Rough figures, taken from calculations and perturbed at random

Q: What does approximate HSE06 give for a complex of beryllium replacing a carbon atom and a vacancy on the carbon site in cubic diamond (C) (remark: Be_C–v_C(-3) may not be converged)?
A: The equilibrium binding energy at the conduction band's bottom is 0.53 eV.

Q: What does approximate HSE06 give for As_int, q = +5 in cubic BN (remark: In r2SCAN a form with the displaced host atom further from the guest, or the host further rearranged, lies up to 1.0 eV below the lowest compact form)?
A: The migration barrier (in all three dimensions) is 7.53 eV.

Task: estimate the approximate HSE06 result for Cu on Ga's site next to O on As's site in zinc-blende GaAs.
Answer: transition level above valence band (0/-1) 0.48 eV

Task: estimate the approximate HSE06 result for the N interstitial paired with B at a site normally held by Al at nearest-neighbour distance in wurtzite AlN.
Answer: energy released by the reaction B_Al(+1) + N_i(+2) → B_Al–N_i(+3) 1.89 eV

Q: What does approximate HSE06 give for a lithium atom at an interstitial site beside scandium on the hafnium site in monoclinic HfO2?
A: The fixed-charge binding energy for Sc_Hf(0) + Li_i(+1) → Sc_Hf–Li_i(+1) is 0.39 eV.

Q: What does approximate HSE06 give for the phosphorus vacancy beside magnesium substituting for gallium in zinc-blende GaP (F-43m) (remark: v_P can rearrange into a lower defect)?
A: The E_B (neutral) is 2.66 eV.

Q: What does approximate HSE06 give for substitutional Ca on the Zr site next to Mg occupying one Zr site in monoclinic ZrO2 (P21/c) (remark: the host may rearrange around Ca_Zr–Mg_Zr(-2))?
A: The E(-2/-4) − E_VBM is 1.68 eV.

Q: What does approximate HSE06 give for a complex of P at a Si site and a C_i interstitial in silicon?
A: The +1/0 thermodynamic level (from VBM) is 0.61 eV.

Task: estimate the approximate HSE06 result for interstitial Hf atoms [+4] in ZrSiO4 (zircon-type).
Answer: long-range migration barrier (along [0 0 1]) 1.01 eV

Task: estimate the approximate HSE06 result for In on Ga's site next to Mg on Ga's site in β-Ga2O3 (C2/m).
Answer: 0/-1 level relative to the VBM 0.91 eV

Task: estimate the approximate HSE06 result for Cd on Ga's site next to interstitial Be in hexagonal GaN.
Answer: charge-neutral pair binding energy 3.76 eV

Q: What does approximate HSE06 give for the nearest-neighbour configuration of one S atom in place of a host C atom and the H_i defect in 4H-SiC?
A: The binding energy (positive if they attract) (between neutral defects) is 2.33 eV.

Q: What does approximate HSE06 give for Ga on the Hf sublattice with Y at a site normally held by Hf as its nearest neighbour in HfZrO4 (Pc) (an ordered alloy) (remark: some electrons of Ga_Hf–Y_Hf(-4) may be the host's own; the host may rearrange around Ga_Hf–Y_Hf(-4); some electrons of Ga_Hf(-3) may be the host's own; the host may rearrange around Ga_Hf(-3))?
A: The pair binding energy at total charge -4 is -0.59 eV.